Estimates, from a fitted model

ML-estimated thermal conductivity λ [W/(m K)]
Mg4Zr3Se10, 1.61
Co3Sb, 13.3
Re3S4I (P-1, #2), 2.40
Zn0.8Be0.2Se (F-43m, #216), 5.4
YbZn2Bi2 (P-3m1, #164), 1.92
BaFe2As1.63P0.37, 2.50
GdY9Ge17, 8.8
Sb3InSn2Se8, 0.61
YbMg1.25Zn0.75Sb2, 1.87
Dy2S2.76O0.24, 1.64
Be2Si2Sn3As6, 4.04
Li3Fe3Os2, 21.7
Ba5Al2Ga6, 4.55
Al0.3In0.7As, 6.6
MnSb2O3.92Ge0.08, 2.37
BaHo2GeSe6, 0.69